Surrogate-model predictions for known or invented materials (not simulated directly).

* Zr3Cu4Si2/AlN(0001) metal-semiconductor junction: ML-r2SCAN with HSE06 band edges (remark: this method failed a lab check) n-type SBH 2.39 eV
* TiNb2MoN5 (R-3m): ML-r²SCAN ħω_p 4.87 eV